Neural-network predictions (not first-principles results)

crystal & space group & functional & static dielectric constant \\
\hline
ordered Sc₀.₂₅Al₀.₇₅N & Cm & ML-DFT-r2SCAN & 9.4 \\
CuLa₃S₇Sn & P6₃ & ML-DFT-r2SCAN & 16.0 \\
LiAlSi4O10 & P-1 & ML-DFT-r2SCAN & 4.54 \\
Cu₄Ge₃K₃Mn₃S₅ & C2/m & ML-r2SCANh & 12.5 \\
O₂₄P₆Sn₃W & R3 & ML-DFT-r2SCAN & 7.8 \\
FeAsO₄ (ferric arsenate) & P2₁/c & ML-r2SCAN+U and HSE06 & 10.1 \\
As₃CaNaO₉ & P1̄ & ML-DFT-r2SCAN & 7.6 \\
Ba₃LaS₆Y & R3̄c & ML-r2SCAN+rVV10 and HSE06 & 14.4 \\